Rough figures, taken from calculations and perturbed at random.

The table lists the approximate r2SCAN (VASP, relaxed, k points: 4) ΔSBH for electrons for sample 6 of the contact of amorphous Ti0.50Si0.50 on silicon with Si replaced by B at plane 4, site 3 (4 Si neighbours) as about 0.7 eV.
The approximate r2SCAN (VASP, unrelaxed, k points: 4, spin orbit: False) functional places the ΔSBH for electrons for sample 7 of the contact of amorphous Ti0.50Si0.50 on silicon with Si replaced by Sn at plane 3, site 1 (4 Si neighbours) at about 0.1 eV.
Within approximate r2SCAN (VASP, relaxed, force limit: 0.015, k points: 3), the ΔSBH for electrons for substitutional Se on Si site 2 (2 Ti and 3 Si neighbors) in layer 2 of the a-Ti0.50Si0.50/Si interface (sample 14) comes to about 0.1 eV.
Entry for substitutional Se on Si site 2 (2 Ti and 3 Si neighbors) in layer 2 of the a-Ti0.50Si0.50/Si interface (sample 14): approximate r2SCAN (VASP, relaxed, k points: 4) ΔSBH for electrons = 0.2 eV.
The ΔSBH for electrons obtained with approximate HSE06 + spin-orbit coupling for a-Ti0.50(Si,Ge)0.50/Si0.5Ge0.5 (contact sample 1, dopant: C on Ge, plane 4, site 3, NN: 2 Ge, 2 Si) is 0.1 eV.
